Si9Se2 (P-4m2, tetragonal) by ML-r2SCAN+rVV10 → effective mass of electrons 0.34 m0
Sr2ZnTeO6 (P21/m) by ML-r2SCAN+U+rVV10 → effective mass of electrons 0.38 m0
RbCaBiBr6 (P-31c, trigonal) by ML-r2SCAN+rVV10 → effective mass of electrons 2.52 m0
AgPdCrO4 (Pnma) by ML-r2SCAN+U → effective mass of electrons 1.36 m0
SrLaMgSbO6 (P21, monoclinic) by ML-r2SCAN meta-GGA → effective mass of electrons 0.54 m0
CsAg2PS4 (I222, orthorhombic), carriers: both by ML-HSE06 with spin-orbit coupling where it matters → effective mass of electrons 0.40 m0
TiH36C24N6O10 (P2) by ML-r2SCAN+rVV10 → effective mass of electrons 21.1 m0
K(O2)2 (P4/mbm, tetragonal) by ML-r2SCAN meta-GGA → effective mass of electrons 7.8 m0
CsLi2Sb (Fm-3m, cubic) by ML-r2SCAN+rVV10 → effective mass of electrons 0.38 m0
Rb6Ti6Te2W3O22 (P-3m1, trigonal) by ML-r2SCAN+rVV10 → effective mass of electrons 2.52 m0
Cs3LaBi2Se6 (C2/m, monoclinic) by ML-r2SCAN+rVV10 → effective mass of electrons 0.47 m0
C3H6Cl4S3O2Bi3 (Cmc21) by ML-r2SCAN+rVV10 → effective mass of electrons 1.45 m0
CaTiVO5 (C2/c, monoclinic) by ML-r2SCAN+U → effective mass of electrons 1.31 m0
Ba2AlGaSn2H2 (Cc, monoclinic) by ML-r2SCAN+rVV10 → effective mass of electrons 0.31 m0
KAgHfCl6 (P-31c) by ML-r2SCAN+rVV10 → effective mass of electrons 6.1 m0
Na2Mo2O7 (P-1, triclinic) by ML-r2SCAN meta-GGA → effective mass of electrons 8.7 m0
AgBiCr2O8 (I-4) by ML-r2SCAN meta-GGA → effective mass of electrons 1.82 m0
La4Y4Sn3Ge3Se24 (R3c, rhombohedral) by ML-r2SCAN meta-GGA → effective mass of electrons 0.90 m0
K14MgNp7F58 (P1) by ML-r2SCAN meta-GGA → effective mass of electrons 42 m0
C16H17BrClNO2 (P-1, triclinic) by ML-r2SCAN meta-GGA → effective mass of electrons 7.9 m0
SrEr4Si5O17 (P21/m, monoclinic) by ML-r2SCAN meta-GGA → effective mass of electrons 0.50 m0
Ga2WS6 (Pnnm, orthorhombic) by ML-r2SCAN meta-GGA → effective mass of electrons 0.82 m0
Hg3Tl2Br2 (P-1) by ML-r2SCAN+rVV10 → effective mass of electrons 0.34 m0
Sr2CaWO6 (C2/m, monoclinic) by ML-r2SCAN meta-GGA → effective mass of electrons 1.00 m0